Meanwhile, the ML-estimated band gap of Cs2AgBiBr5.76I0.24 is 2.53 electron volts.
Meanwhile, the ML-estimated band gap of La2BiP3O12 is 5.25 electron volts.